Machine-learning estimates, not calculations

Q: What does surrogate HSE06 give for Cl substituting for O with the Nb_Zn substitutional defect as its nearest neighbour in wurtzite ZnO?
A: The binding energy (positive if they attract) (between neutral defects) is -0.66 eV.

Q: What does ML-estimated HSE06 give for a nearest-neighbor pair of a strontium atom occupying a silicon site and a sulfur atom occupying an oxygen site in zircon-type HfSiO4?
A: The complex binding energy with E_F at the conduction band's bottom is 0.12 eV.

Task: estimate the ML-estimated HSE06 result for Si substituting for Ge as a nearest neighbour of one Zn atom in place of a host Ge atom in Ge-I.
Answer: stabilization energy of the pair in Si_Ge(0) + Zn_Ge(-2) → Si_Ge–Zn_Ge(-2) -0.05 eV

Task: estimate the ML-HSE06 result for Ta on Ga's site next to interstitial F in wurtzite GaN (P63mc).
Answer: binding energy (positive if they attract) (Fermi level at the valence band's top) -0.14 eV

Task: estimate the ML-HSE06 result for C at an interstitial site with a single F interstitial as its nearest neighbour in cubic diamond (C).
Answer: binding energy (Fermi level at the valence band's top) 3.06 eV

Task: estimate the estimated HSE06 result for a single P atom replacing Al and the O vacancy on neighbouring sites in alpha-Al2O3 (R-3c).
Answer: fixed-charge binding energy (q = +2) 1.31 eV

Q: What does surrogate HSE06 give for Si at a site normally held by W directly beside Ti substituting for W in bulk 2H-WS2?
A: The neutral binding energy is 0.13 eV.

Task: estimate the estimated HSE06 result for sodium substituting for zirconium beside beryllium at a zirconium site in monoclinic ZrO2 (P21/c).
Answer: binding energy (positive if they attract) (Be_Zr(0) + Na_Zr(-1) → Be_Zr–Na_Zr(-1)) 1.61 eV

Q: What does ML-estimated HSE06 give for a complex of a C_N substitution and a Cr_i interstitial in h-BN (P63/mmc)?
A: The stabilization energy of the pair in C_N(-1) + Cr_i(0) → C_N–Cr_i(-1) is 0.9 eV.

Task: estimate the surrogate HSE06 result for C substituting for Si directly beside the Pd-on-Si substitution in Si-I.
Answer: binding energy (attraction positive) for C_Si(0) + Pd_Si(-1) → C_Si–Pd_Si(-1) 0.52 eV

Task: estimate the ML-estimated HSE06 result for a nearest-neighbor pair of Ga on the C site and Be on the Si site in 4H-SiC (P63mc).
Answer: binding energy (positive if they attract) (Be_Si(-2) + Ga_C(0) → Be_Si–Ga_C(-2)) 1.15 eV

Task: estimate the ML-estimated HSE06 result for Ca occupying one Sn site in the first coordination shell of the P-on-Sn substitution in tetragonal rutile SnO2.
Answer: binding energy (positive if they attract) (Ca_Sn(-1) + P_Sn(+1) → Ca_Sn–P_Sn(0)) 1.31 eV

Q: What does surrogate HSE06 give for the Si_N-Sr_Si pair in beta-Si3N4?
A: The binding energy when E_F lies at the conduction band's bottom is -0.63 eV.

Task: estimate the surrogate HSE06 result for C on S's site next to Zr on Mo's site in molybdenite (MoS2) (P63/mmc).
Answer: binding energy of the neutral pair 0.77 eV

Q: What does ML-estimated HSE06 give for one P atom in place of a host In atom with B on the In sublattice as its nearest neighbour in zinc-blende InP?
A: The binding energy for all-neutral constituents is 0.22 eV.

Q: What does ML-estimated HSE06 give for the nearest-neighbour pair of the Cd_Hf substitutional defect and Ta on the Hf sublattice in monoclinic HfO2?
A: The neutral-state association energy is 3.88 eV.

Task: estimate the ML-HSE06 result for the 1NN complex of Si occupying one La site with B at a site normally held by Al in rhombohedral LaAlO3.
Answer: binding energy (positive if they attract) (Fermi level at mid-gap) 0.5 eV

Q: What does ML-HSE06 give for a vacancy of Ga next to interstitial K in 3C-GaP?
A: The equilibrium binding energy at the valence band's top is 0.53 eV.

Task: estimate the estimated HSE06 result for the Hf_Ga-Mn_i pair in zinc-blende GaAs.
Answer: Fermi-level-dependent binding energy at the conduction band's bottom 0.29 eV

Task: estimate the ML-predicted HSE06 result for an extra, interstitial Co atom beside a missing Ga atom in InGaZnO4 (P2/m) (an ordered alloy).
Answer: binding energy (positive if they attract) (v_Ga(-1) + Co_i(+2) → v_Ga–Co_i(+1)) 3.72 eV

Q: What does surrogate HSE06 give for As on N's site next to Ga on Al's site in wurtzite AlN?
A: The binding energy with pair and constituents neutral is 0.14 eV.

Task: estimate the surrogate HSE06 result for Sn replacing a Si atom beside Ga substituting for Si in alpha-quartz SiO2 (P3221).
Answer: binding energy for Ga_Si(-1) + Sn_Si(-1) → Ga_Si–Sn_Si(-2) -1.11 eV

Task: estimate the ML-HSE06 result for the Si_Be-Si_Be pair in alpha-BeO.
Answer: binding energy (positive if they attract) (Fermi level at mid-gap) -2.82 eV

Q: What does surrogate HSE give for F substituting for O next to interstitial vanadium in orthorhombic disilicon dinitride oxide (Cmc21)?
A: The pairing energy (positive = bound) for F_{O}[+1] + vanadium_{i}[+1] -> (F_{O}-vanadium_{i})[+2] is -0.21 eV.

Task: estimate the ML-estimated HSE06 result for the Ca_Ga-Mn_i pair in β-Ga2O3.
Answer: fixed-charge binding energy for Ca_Ga(-1) + Mn_i(0) → Ca_Ga–Mn_i(-1) 0.23 eV

Task: estimate the ML-predicted HSE06 result for a complex of substitutional beryllium on the indium sublattice and cadmium on the indium site in bixbyite In2O3.
Answer: binding energy (positive if they attract) (Fermi level at the conduction band's bottom) -0.24 eV

Task: estimate the estimated HSE06 result for As on the Mg sublattice in the first coordination shell of the F-on-O substitution in rock-salt MgO.
Answer: binding energy (positive if they attract) (As_Mg(-1) + F_O(+1) → As_Mg–F_O(0)) 1.22 eV

Task: estimate the ML-predicted HSE06 result for one Si atom in place of a host Cu atom next to interstitial O in cuprite Cu2O.
Answer: binding energy (Fermi level at the conduction band's bottom) 1.06 eV

Q: What does ML-HSE06 give for Zr at a site normally held by Ge adjacent to Ca at a site normally held by Ge in rutile GeO2 (P42/mnm)?
A: The energy released by the reaction Ca_Ge(+1) + Zr_Ge(0) → Ca_Ge–Zr_Ge(+1) is 0.29 eV.

Q: What does estimated HSE06 give for the Ge_Ti-H_i pair in tetragonal SrTiO3?
A: The binding energy with pair and constituents neutral is -0.03 eV.

Task: estimate the ML-predicted HSE06 result for Re on the Zn sublattice in the first coordination shell of N substituting for Te in sphalerite ZnTe.
Answer: equilibrium binding energy at the valence band's top 0.7 eV

Q: What does ML-estimated HSE06 give for the In_La-Cr_i pair in hexagonal La2O3?
A: The binding energy of the +3 complex is 0.68 eV.